Estimates, from a fitted model

# ML-estimated transverse sound speed [km/s]; ML-estimated shear modulus [GPa]; ML-estimated Debye temperature [K]
Fe<sub>0.77</sub>Pt<sub>0.23</sub> | 2.16, 53, 297
Sr<sub>2</sub>ZnP<sub>2</sub> | 2.82, 31.0, 314
BeFe2O4 | 4.39, 82, 658
Ca<sub>2</sub>Ge<sub>3</sub>O<sub>8</sub> | 3.79, 69, 559
P6<sub>3</sub>/mmc Ba<sub>2</sub>BTe | 1.74, 14.6, 156
P-1 Na<sub>2</sub>CoH<sub>4</sub>S<sub>2</sub>O<sub>10</sub> | 2.77, 22.3, 425
P2<sub>1</sub>2<sub>1</sub>2<sub>1</sub> P<sub>7</sub>Se<sub>3</sub> | 1.81, 9.2, 199
Zr<sub>2</sub>InNi<sub>2</sub>Sb | 2.88, 64, 361
ZnPbO<sub>2</sub> | 1.85, 27.3, 234
Im-3m Ge<sub>0.04</sub>Te<sub>0.96</sub> | 1.53, 14.3, 155
AgCs<sub>2</sub>Br<sub>3</sub> | 1.16, 5.9, 114
TiRhSb | 2.68, 58, 332
BaIr<sub>0.98</sub>Ru<sub>0.02</sub>O<sub>3</sub> | 2.34, 46.8, 305
Ga<sub>2.8012</sub>In<sub>0.1788</sub>O<sub>4</sub> | 3.39, 64, 492
BaKAs | 1.82, 12.7, 183
K<sub>2</sub>CdH<sub>4</sub> | 2.16, 11.9, 263
DyPPd | 2.56, 58, 292
Nb<sub>20.4</sub>Ru<sub>2.85</sub>Ir<sub>2.85</sub>Ge<sub>3.9</sub> | 3.11, 99, 371
FeI<sub>3</sub> | 1.32, 7.8, 120
Li<sub>2</sub>Ca<sub>3</sub>Pd<sub>4</sub>Pb<sub>2</sub> | 1.81, 23.2, 205
Ca<sub>2</sub>Cu | 2.14, 11.6, 236
Zr<sub>3</sub>AlCN | 4.39, 113, 537